compound, space group, functional, result
KCaCO3F, P-6m2, ML-HSE06, electronic permittivity 2.25
LaPSe4, P-1, ML-HSE06, electronic permittivity 5.80
Ca6TeSe5, C2/m, ML-HSE06, electronic permittivity 5.11
Cs2TiSnW2O16N2, P1, ML-r²SCAN, electronic permittivity by r2SCAN 2.94
Rb5Pr4Si4O16F, I-4, ML-r²SCAN, electronic permittivity 3.13
SrBiO4, I4122, ML-HSE06, electronic permittivity 3.70
TiHg2Se4, I-42m, ML-HSE06, electronic permittivity 7.89
Cr3AlMg2S8, R-3m, ML-r2SCAN and HSE06, electronic permittivity 6.15